Neural-network predictions for real and hypothetical materials (not first-principles results)

TiW (100) [bcc (100)]/ZnAl2Se4 (100) interface by ML-r2SCAN+rVV10 (remark: this method failed a lab check) => work of separation 1.97 J/m²
BaF2 (111)/NiGe (011) interface by ML-r2SCAN+rVV10 (remark: this method failed a lab check) => work of separation 0.53 J/m²
TiN (100)/LaOF (001) interface by ML-r2SCAN+rVV10 (remark: this method failed a lab check) => work of separation 1.06 J/m²
F-43m CuBr(110) on F-43m ScAuSn(110) by ML-r2SCAN+rVV10 (remark: this method failed a lab check) => work of separation 1.33 J/m²
Ag2ZnSnS4 (001)/ScAlN2 (010) [wurtzite (10-10)] interface by ML-r2SCAN+rVV10 (remark: this method failed a lab check) => work of separation 1.38 J/m²
PrCd (100)/Fe2B (101) interface by ML-r2SCAN+rVV10 (remark: this method failed a lab check) => work of separation 3.07 J/m²
Au (111)/ScAl3C3 (0001) interface by ML-r2SCAN+rVV10 (remark: this method failed a lab check) => work of separation 1.97 J/m²
Fm-3m NaCl(110) on P63/mmc MoSe2(0001) by ML-r2SCAN+rVV10 (remark: this method failed a lab check) => work of separation 0.23 J/m²
Fm-3m Pt(100) on Cmcm FeAl6(111), fit 2 by ML-r2SCAN+rVV10 (remark: this method failed a lab check) => work of separation 5.36 J/m²
Fm-3m Ir(110) on 6H SiC(0001)B by ML-r2SCAN+rVV10 (remark: this method failed a lab check) => work of separation 4.91 J/m²
ZnO2H2 (001)/Mg3BN3 (10-10) interface by ML-r2SCAN+rVV10 (remark: this method failed a lab check) => work of separation 1.61 J/m²
NiAs (10-10)/Ni3Si (110) interface, coincidence cell 3 by ML-r2SCAN+rVV10 (remark: this method failed a lab check) => work of separation 3.36 J/m²
I4mm Pb2ZrTiO6(100) [perovskite (110)] on F-43m ScAuSn(110) by ML-r2SCAN+rVV10 (remark: this method failed a lab check) => work of separation 2.17 J/m²
I4/mmm Na4OI2(001) on Cmcm FeAl6(001) by ML-r2SCAN+rVV10 (remark: this method failed a lab check) => work of separation 0.36 J/m²
P63mc ZnO(10-10) on Pmmm KAuO2(001) by ML-r2SCAN+rVV10 (remark: this method failed a lab check) => work of separation 0.51 J/m²
Pm-3m YMg(110) on Fm-3m Ag(111), fit 4 by ML-r2SCAN+rVV10 (remark: this method failed a lab check) => work of separation 2.26 J/m²
Nb3Ge (110)/monoclinic HfZrO4 (001) [ferroelectric hafnia (100)] interface by ML-r2SCAN+rVV10 (remark: this method failed a lab check) => work of separation 2.67 J/m²
Im-3m Na(110) on P4/mmm MnPt(101) by ML-r2SCAN+rVV10 (remark: this method failed a lab check) => work of separation 1.50 J/m²
Dy (0001)/SrSe (100) interface by ML-r2SCAN+rVV10 (remark: this method failed a lab check) => work of separation 0.87 J/m²
Fm-3m Cu(110) on I4/mmm KAgO(101) by ML-r2SCAN+rVV10 (remark: this method failed a lab check) => work of separation 1.10 J/m²
LaRh (001)/PbSe (100) interface by ML-r2SCAN+rVV10 (remark: this method failed a lab check) => work of separation 1.54 J/m²
Nb4AlC3 (0001)/HfGe2 (010) interface by ML-r2SCAN+rVV10 (remark: this method failed a lab check) => work of separation 4.28 J/m²
Cu6Sn5 (100)/ZnV2O6 (001) interface by ML-r2SCAN+rVV10 (remark: this method failed a lab check) => work of separation 0.78 J/m²
TmN (100)/Ge (111) interface by ML-r2SCAN+rVV10 (remark: this method failed a lab check) => work of separation 1.24 J/m²